Machine-learning estimates for materials that may not exist (not first-principles results)

ZnAu2F12 [C2/c, #15]
functional: ML-r²SCAN+U
B0: 25.7 GPa

Mg7Mn8Al16Rh [Cmmm, #65]
functional: ML-r2SCAN
plasma frequency: 2.79 eV

NiAl(110)/BaCeO3(010) junction
functional: ML-r²SCAN+rVV10
remark: this method failed a lab check
work of separation: 1.26 J m⁻²

Sr solute in Ti at 800 K
functional: ML-r2SCAN
GB segregation free energy: -0.47 eV